| Formula | Space group | Functional | 11 component of the elastic stiffness tensor in Voigt notation [GPa] |
|---|---|---|---|
| Rb2PaTaO6 | C2/c | ML-DFT-r2SCAN | 188 |
| TiPdZn | P-3m1 | ML-DFT-r2SCAN | 241 |
| TiZr6Mo2 | C2/m | ML-DFT-r2SCAN | 169 |
| YCu2Ag5 | Immm | ML-DFT-r2SCAN | 127 |